Predictions of a model fitted to DFT for known or invented materials (not calculations):

ML-r2SCAN run on BeTa (I-4) (remark: without LO-TO splitting) finished: highest phonon wavenumber at q = 0 (without LO–TO splitting) = 629 cm-1
ML-r2SCAN run on AlBiO5Si (C2/c) (remark: without LO-TO splitting) finished: highest phonon wavenumber at q = 0 (without LO–TO splitting) = 952 cm-1
ML-PBE0 run on Cl2Li2O12P2Sr (Pm) (remark: without LO-TO splitting) finished: highest phonon wavenumber at q = 0 (without LO–TO splitting) = 1308 cm-1
ML-r2SCAN run on Ca2O3Pt (P-1) (remark: without LO-TO splitting) finished: highest phonon wavenumber at q = 0 (without LO–TO splitting) = 656 cm-1
ML-r2SCAN+U run on LiNbNiO4 (C2/m) (remark: without LO-TO splitting) finished: highest phonon wavenumber at q = 0 (without LO–TO splitting) = 819 cm-1
ML-r2SCAN+U run on Nb3Ni4O14Ti2 (Pnna) (remark: without LO-TO splitting) finished: highest phonon wavenumber at q = 0 (without LO–TO splitting) = 791 cm-1
ML-HSE06 run on Ba3O9Y4 (R3) (remark: without LO-TO splitting) finished: highest phonon wavenumber at q = 0 (without LO–TO splitting) = 671 cm-1
ML-r2SCAN run on Na4IrO4 (I4/m) (remark: without LO-TO splitting) finished: highest phonon wavenumber at q = 0 (without LO–TO splitting) = 692 cm-1
ML-r2SCAN run on Al2ZrO5 (Cmcm) (remark: without LO-TO splitting) finished: highest phonon wavenumber at q = 0 (without LO–TO splitting) = 859 cm-1
ML-r2SCAN run on BaCa3Mg2Ag2P6 (C2) (remark: without LO-TO splitting) finished: highest phonon wavenumber at q = 0 (without LO–TO splitting) = 402 cm-1
ML-PBE0 run on KScTi2O6 (P21/m) (remark: without LO-TO splitting) finished: highest phonon wavenumber at q = 0 (without LO–TO splitting) = 887 cm-1
ML-r2SCAN run on Mg6CdHf(BO3)6 (R-3) (remark: without LO-TO splitting) finished: highest phonon wavenumber at q = 0 (without LO–TO splitting) = 1336 cm-1
ML-r2SCAN run on AcBaInO4 (P21/c) (remark: without LO-TO splitting) finished: highest phonon wavenumber at q = 0 (without LO–TO splitting) = 633 cm-1
ML-r2SCAN run on AgBi2O8Te (C2/m) (remark: without LO-TO splitting) finished: highest phonon wavenumber at q = 0 (without LO–TO splitting) = 670 cm-1
ML-r2SCAN run on Li2RhZrO6 (P21/c) (remark: without LO-TO splitting) finished: highest phonon wavenumber at q = 0 (without LO–TO splitting) = 766 cm-1
ML-r2SCAN run on Sc2GeO5 (C2/c) (remark: without LO-TO splitting) finished: highest phonon wavenumber at q = 0 (without LO–TO splitting) = 832 cm-1